A fitted model's guesses.

According to ML-r²SCAN, Co3Y13 (Amm2) has a D(EF) of 0.85 per eV per atom. At the ML-r2SCAN+rVV10 level, C9H11FN6O2 (P-1, #2) shows a linear pressure coefficient of Eg of -78 meV/GPa. At the ML-r2SCAN+rVV10 level, Fm-3m Al(111) on I-42m Cu2CdGeSe4(001) shows a minimum distance across the interface d_min of 2.47 Å. At the ML-r2SCAN+rVV10 level, RbErHgS3 (Cmcm, #63) (remark: 4f levels left out) shows a linear pressure coefficient of Eg of 28 meV/GPa. According to ML-r²SCAN, Al2Ga10Fe11Rh8Au (Cmmm, #65) has an avg. Im ε_inter for λ from 800 to 2500 nm of 35.7. According to ML-r²SCAN, Zn4OSe2S (I-42m, #121) (for T = 300 K) has a heat-capacity-weighted anharmonic phonon linewidth as a percentage of frequency of 1.44. According to ML-r2SCAN with HSE06 band edges, HfRu on β-Ga2O3(001) (remark: this method failed a lab check) has a φBp of 4.26 eV. According to ML-r²SCAN, Sc2ReO5 (I4/m) has a vt of 3.47 km/s. At the ML-r²SCAN level, La2Ag3Ga (Imm2, #44) shows a formation energy per atom including spin-orbit coupling of -0.39 eV atom⁻¹. According to ML-r²SCAN, CaMo6S8 (R-3, #148) has a CIELAB lightness L* of 71.0. At the ML-r²SCAN level, CrRu3P2 (Pmc2_1, #26) shows a D(EF) of 0.412 per eV per atom. At the ML-r²SCAN level, La3Mn2In3 (C2/m, #12) shows an absorptive part of the interband relative permittivity at 0.75 eV of 45.6. According to ML-r²SCAN, Hf5Ga10Fe3Rh2 (P-3m1, #164) has a width of the hyperbolic frequency range of 0.000 eV. According to ML-r2SCAN shifted to the HSE06 gap, Rb3Al6TeO3F24 (R3, #146) has a static refractive index n(0) of 1.466. According to ML-r²SCAN, CaPt2As2 (P4/nmm, #129) has a C33 of 170 GPa. At the ML-r²SCAN level, PbGe3Se4 (Pm, #6) shows a net magnetization of 0.000 μ_B/atom. According to ML-r²SCAN, Mn2Zn2FeCuSb2 (P-6m2, #187) has a wavelength of the reflectance dip of 509 nm. According to ML-r²SCAN, Sr2(CN2)IBr (Cm, #8) has a formation energy per atom including spin-orbit coupling of -1.45 eV atom⁻¹. At the ML-r2SCAN+rVV10 shifted to the HSE06 gap level, CsYIn2Br6 (R3) shows a refractive index at 589 nm of 2.02. At the ML-r²SCAN level, Sc3PdGa3 (C2/m, #12) shows a (ρλ)_max (worst transport axis) of 44.8 ×10⁻¹⁶ Ω m². According to ML-r2SCAN+U, FeSO2 (P1, #1) has a ρ of 3.56 g cm⁻³. According to ML-r²SCAN, Zr2Co2Al (Immm) has a min. plasma freq. of 2.75 eV. At the ML-r²SCAN level, SrSc2Ni3Sn8Ir (P-4m2, #115) shows a C11 of 148 GPa. At the ML-r²SCAN level, Ca2Pt2ZnCu3 (Cm, #8) shows a width of the hyperbolic frequency range of 0.000 eV.